- Pbcn FeAl3Si2(001) on Fm-3m SrF2(111): ML-r2SCAN+rVV10 (remark: this method failed a lab check) work of separation per unit area 0.77 J m-2
- (100) LaSc₂Ag₂ surface in No. 127: ML-r2SCAN O adsorption energy (r2SCAN) -3.64 eV
- a-SiO₂/a-HfO₂ interface with Ag–Pm oxide interlayer (cation ratio 50:50): ML-r2SCAN (remark: a learned potential made the glass; this method failed a lab check; the HfO2 is largely crystalline) Vth shift -0.860 V
- ScPtIn₃ in No. 62: ML-r2SCAN estimated electronic band gap 0.00 eV
- WMoTeSe₃ in No. 156: ML-r2SCAN and r2SCAN+rVV10 static relative permittivity 13.7
- Al₀.₈₇₅Ga₀.₁₂₅P₀.₆₈₇₅Sb₀.₃₁₂₅/Al₀.₅Ga₀.₅P heterostructure, pseudomorphic on AlAs₀.₄₃₇₅P₀.₅₆₂₅(001): ML-HSE06 + spin-orbit coupling (remark: this method failed a lab check) VBM of Al₀.₈₇₅Ga₀.₁₂₅P₀.₆₈₇₅Sb₀.₃₁₂₅ relative to Al₀.₅Ga₀.₅P 0.72 eV
- Sr₅V₂O₁₀ in No. 5: ML-r2SCAN+rVV10 rigidity modulus 31.7 GPa
- TiZr₆N₈ in No. 225, neutral V_N defect, N-rich: ML-r2SCAN formation enthalpy 3.49 eV